Neural-network predictions for possibly hypothetical materials (not calculations).

[ML-r2SCAN with HSE06 band edges] AuOF in R-3, interstitial Li (remark: further charges may be stable): (0/+) thermodynamic transition level above the valence band edge = 2.41 eV